Estimates from a network trained on simulations for real and hypothetical materials.

ML-r2SCAN+rVV10 with HSE06 band edges run on cubic ruthenium aluminide (100) deposited on orthorhombic calcium hydride (100) (remark: this method failed a lab check) finished: electron injection barrier = 1.22 eV
ML-r²SCAN run on Nd2CoGe2 (space group C2/m), (100) surface finished: E_surf = 1.08 J m⁻²
an ML model of a learned potential run on a-As43Sb24Te30Se3 finished: ρ_mass = 5.54 g cm⁻³
ML-HSE06 run on zirconium titanium sulfide ZrTi2S6 (space group P-31m, trigonal), V_S center (remark: further charges may be stable) finished: (+/0) charge transition level above the VBM = 0.98 eV